Formula & Functional & Remark & Separation work [J/m²] \\
\hline
Rh(001) on a rock salt-type ZrN(001) substrate & ML-r2SCAN+rVV10 & this method failed a lab check & 4.03 \\
Au(001) on TaC(001) (rock salt structure) & ML-r2SCAN+rVV10 & this method failed a lab check & 2.04 \\
Sb(0001) on a fluorite-type BaF2(110) substrate & ML-r2SCAN+rVV10 & this method failed a lab check & 0.19 \\
Ir(001) on a CuAl2-type Mo2B(101) substrate & ML-r2SCAN+rVV10 & this method failed a lab check & 5.75 \\
NiAl(110) on a rutile-type IrO2(101) substrate & ML-r2SCAN+rVV10 & this method failed a lab check & 3.06 \\
Ca(111) on a rutile-type SnO2(101) substrate & ML-r2SCAN+rVV10 & this method failed a lab check & 3.67 \\
Tl(0001) on a scheelite-type SrMoO4(112) substrate & ML-r2SCAN+rVV10 & this method failed a lab check & 0.41 \\
Cu(001) on a Mo-ended rhombohedral MoB2-type MoB2(0001) substrate & ML-r2SCAN+rVV10 & this method failed a lab check & 4.14 \\
Zr(0001) on YSi(111) (CrB structure) & ML-r2SCAN+rVV10 & this method failed a lab check & 2.92 \\
Co(0001) on a HfO2(110) (polar orthorhombic hafnia type) substrate & ML-r2SCAN+rVV10 & this method failed a lab check & 1.76 \\
Pt(001) on a delafossite-type CuAlO2(01−12) substrate & ML-r2SCAN+rVV10 & this method failed a lab check & 1.51 \\
Zn(0001) on a rutile-type RuO2(101) substrate & ML-r2SCAN+rVV10 & this method failed a lab check & 1.39 \\
Ag(111) on a rutile-type MgF2(110) substrate & ML-r2SCAN+rVV10 & this method failed a lab check & 0.49 \\
Tl(0001) on HfO2(001) (tetragonal zirconia structure) & ML-r2SCAN+rVV10 & this method failed a lab check & 0.43 \\
Pb(111) on a TiO2(110) (rutile type) substrate & ML-r2SCAN+rVV10 & this method failed a lab check & 0.79 \\
Ag(111) on an antifluorite-type Li2O(110) substrate & ML-r2SCAN+rVV10 & this method failed a lab check & 0.81 \\